Surrogate-model predictions

Crystal  Functional  Remark  W_sep [J m-2]
rock-salt PaN(111) on a hexagonal Pt2B(10-10) substrate  ML-r2SCAN+rVV10  -  4.6
P63mc Ru7B3(11-20) on Im-3m Ta(110)  ML-r2SCAN+rVV10  -  6.3
orthorhombic Ru5Si3(110) on a trigonal Si3N4(10-10) substrate  ML-r2SCAN+rVV10  this method failed a lab check: work of separation  2.4
Pmmn Cu3Ge(100) on Cmce CoGe2(110)  ML-r2SCAN+rVV10  -  2.3
Pm-3m HoTl(111) on I41/amd WB(001)  ML-r2SCAN+rVV10  -  2.7
film of Os(0001) on polar orthorhombic hafnia-type ZrO2(210)  ML-r2SCAN+rVV10  this method failed a lab check: a work of adhesion's change between two substrates  1.9
MoSi2-type TaNi2(110) on a hexagonal Ru7B3(10-10) substrate  ML-r2SCAN+rVV10  -  5.4
rhombohedral HgIn(10-14) on a cubic GaN(110) substrate  ML-r2SCAN+rVV10  this method failed a lab check: work of separation  1.2
film of Rh(001) on LaOBr(001)  ML-r2SCAN+rVV10  this method failed a lab check: a work of adhesion's change between two substrates  0.8
fcc Co(111) on a hexagonal Hf2S(0001) substrate  ML-r2SCAN+rVV10  -  4.5
bcc Nb(100) on a tetragonal Ba2CaWO6(110) substrate  ML-r2SCAN+rVV10  this method failed a lab check: work of separation  2.4
P4/mmm CuAu(101) on P-3m1 TiSe2(0001)  ML-r2SCAN+rVV10  -  0.9
NaTl-type LiGa(110) on a tetragonal KAgO(101) substrate  ML-r2SCAN+rVV10  this method failed a lab check: work of separation  0.7
cubic SrMg(100) on an orthorhombic NbB(001) substrate  ML-r2SCAN+rVV10  -  2.5
cubic Ca(110) on a rhombohedral RbLuSe2(11-20) substrate  ML-r2SCAN+rVV10  this method failed a lab check: work of separation  0.7
tetragonal TlInTe2(110) on a tetragonal NaMgAs(101) substrate  ML-r2SCAN+rVV10  -  0.5
α-V3S(110) on a fcc Ni(100) substrate  ML-r2SCAN+rVV10  -  3.6
P4/nmm LaOF(100) on Pnnm FeAs2(101)  ML-r2SCAN+rVV10  -  0.9
film of Cu3Au(111) on RhSi(110)  ML-r2SCAN+rVV10  this method has passed no lab check, and failed one on pairs that react  2.8
trigonal Ag2F(01-11) on a chalcopyrite AgAlTe2(110) substrate  ML-r2SCAN+rVV10  this method failed a lab check: work of separation  1.1
Fm-3m HoS(100) on Pm-3m Ca3SnO(110)  ML-r2SCAN+rVV10  this method failed a lab check: work of separation  0.8
Fm-3m VN(100) on I4/mmm Y2BiO2(001)  ML-r2SCAN+rVV10  -  2.1
tetragonal FeNi(001) on a cubic Ca(111) substrate  ML-r2SCAN+rVV10  -  2.3
tetragonal CsAgO(100) on a tetragonal BaTe2(101) substrate  ML-r2SCAN+rVV10  -  0.6
orthorhombic Nb5B6(010) on a δ-Ni2Si(100) substrate  ML-r2SCAN+rVV10  -  5.1
cubic ZnS(110) on a rhombohedral Sr3P2O8(01-15) substrate  ML-r2SCAN+rVV10  -  0.7
I4/mmm TaNi2(110) on P4/mmm TaRu(101)  ML-r2SCAN+rVV10  -  4.8
zinc-blende BeTe(110) on a cubic InP(100) substrate  ML-r2SCAN+rVV10  -  1
hexagonal MnBi(10-10) on a tetragonal CuInSe2(101) substrate  ML-r2SCAN+rVV10  this method failed a lab check: work of separation  0.9
CrB-type TaB(010) on an AuCu3-type TmIn3(110) substrate  ML-r2SCAN+rVV10  -  3.5
Pnma Co2Si(100) on Pm-3m FeNi3(100)  ML-r2SCAN+rVV10  -  5.1
tetragonal CrO2(100) on a bcc Na(110) substrate  ML-r2SCAN+rVV10  -  2.3